Surrogate-model predictions

P6422 TaSi2(0001) on Fm-3m Al(100) by ML-r2SCAN+rVV10 -> work of separation 2.96 J/m²
hexagonal LiO (0001) with a trigonal HfS2 (0001) overlayer by ML-r2SCAN+rVV10 -> work of separation 0.55 J/m²
Co2Si-structured Ni2Si (101) with a CoAl (110) overlayer by ML-r2SCAN+rVV10 (remark: this method has passed no lab check, and failed one on pairs that react) -> work of separation 3.68 J/m²
P63/mmc Hf2S(0001) on Pm-3m BaSnO3(110) by ML-r2SCAN+rVV10 (remark: this method failed a lab check: work of separation) -> work of separation 4.49 J/m²
orthorhombic AuSn4 (010) with a WC-type MoP (0001) overlayer by ML-r2SCAN+rVV10 -> work of separation 3.37 J/m²
cubic HfB12 (110) with an antiperovskite Ti3AlN (110) overlayer by ML-r2SCAN+rVV10 -> work of separation 5.79 J/m²
tetragonal BaWO4 (001) with a hexagonal PbI2 (0001) overlayer by ML-r2SCAN+rVV10 -> work of separation 0.26 J/m²
SiC (110) [F-43m] with a cubic NaBr (110) overlayer by ML-r2SCAN+rVV10 -> work of separation 0.81 J/m²
perovskite GdScO3 (100) with a fcc Pd (100) overlayer by ML-r2SCAN+rVV10 (remark: this method failed a lab check: work of separation) -> work of separation 2 J/m²
cubic ZrB12 (100) with a fcc Cu (110) overlayer by ML-r2SCAN+rVV10 -> work of separation 3.35 J/m²
Pnma CaTiO3(100) on C2/m Y2Si2O7(110) by ML-r2SCAN+rVV10 -> work of separation 1.02 J/m²
Im-3m V(110) on Pnma Co2Si(001) by ML-r2SCAN+rVV10 -> work of separation 5.35 J/m²
tetragonal W5Si3 (101) with a fcc Pt (111) overlayer by ML-r2SCAN+rVV10 -> work of separation 4.77 J/m²
cubic MgS (100) with a cubic NdSe (100) overlayer by ML-r2SCAN+rVV10 (remark: this method failed a lab check: work of separation) -> work of separation 0.6 J/m²
tetragonal BiOBr (001) with a cubic BaNbO3 (110) overlayer by ML-r2SCAN+rVV10 (remark: this method failed a lab check: work of separation) -> work of separation 0.73 J/m²
Fm-3m ZrN(100) on Pnma PdGe(011) by ML-r2SCAN+rVV10 -> work of separation 1.8 J/m²
cubic KCl (110) with a rhombohedral CaCN2 (01-12) overlayer by ML-r2SCAN+rVV10 -> work of separation 0.35 J/m²
orthorhombic Sr2PdO3 (001) with a MAX-phase Ti2AlN (0001) overlayer by ML-r2SCAN+rVV10 (remark: this method failed a lab check: work of separation) -> work of separation 2.57 J/m²
cubic SnTe (110) with an orthorhombic MoO3 (100) overlayer by ML-r2SCAN+rVV10 -> work of separation 0.34 J/m²
trigonal MgI2 (0001) with a CsCl-type YbIn (110) overlayer by ML-r2SCAN+rVV10 (remark: this method failed a lab check: work of separation) -> work of separation 0.35 J/m²
C40 TaGe2 (10-10) with a monoclinic Nb2Se3 (10-1) overlayer by ML-r2SCAN+rVV10 -> work of separation 1.44 J/m²
P63/mcm Zr5Al3C(10-10) on Pnma PdGe(111) by ML-r2SCAN+rVV10 -> work of separation 3.03 J/m²
wurtzite CuI (10-10) with a hexagonal TiSe (10-10) overlayer by ML-r2SCAN+rVV10 (remark: this method failed a lab check: work of separation) -> work of separation 0.51 J/m²
zinc-blende AlSb (110) with a hexagonal NbN (10-10) overlayer by ML-r2SCAN+rVV10 (remark: this method failed a lab check: work of separation) -> work of separation 1.35 J/m²